melt-quenched amorphous Ti₀.₅₉Te₀.₄₁OxNy (N/(N+O) = 0.5) by ML-r2SCAN+rVV10 (remark: a learned potential made the glass) => energy of formation -1.64 eV/atom
melt-quenched amorphous Si₀.₆Sc₀.₂₇Al₀.₁₃OxNy (N/(N+O) = 0.2) by ML-r2SCAN (remark: a learned potential made the glass) => ΔEf -2.72 eV/atom
intermetallic ScPtGa₄ (Cmcm) by ML-r2SCAN => Drude plasma frequency 4.47 eV
Rb₆Ge₂H₅Se₄Cl (I4) by ML-HSE06 => predicted band gap 3.80 eV
AlZr4N3 (Pm-3m), (111) surface by ML-r2SCAN => workfunction 4.04 eV
zirconium sulfide ZrS₂ (P-3m1), Ti(Zr) defect, at the allowed chemical potentials that minimize its formation energy by ML-r2SCAN+rVV10 with HSE06 band edges (remark: further charges may be stable) => defect formation energy E^f for a mid-gap Fermi level 0.36 eV
calcium indium sulfide Ca₂InS₄ (P-1) by ML-r2SCAN => shear modulus 21.4 GPa
scandium silver sulfide Sc₃AgS (Pnma), (102) surface by ML-r2SCAN => surface energy σ 1.27 J/m²
Ag3GeSe2S2 (C2) by ML-r2SCAN => shear modulus 11.1 GPa
ZnInAsSe (R3m), (11-20) surface by ML-RPBE => RPBE-calculated nitrogen adsorption energy ΔE_N* 1.78 eV
melt-quenched amorphous As₁₉S₂₀Se₅₇Si₄ by ML-r2SCAN+rVV10 (remark: a learned potential made the glass) => E 12.4 GPa
potassium manganese telluride K₆MnTe₄ (P6₃mc), (20-23) surface by ML-r2SCAN+rVV10 => ionization energy 3.01 eV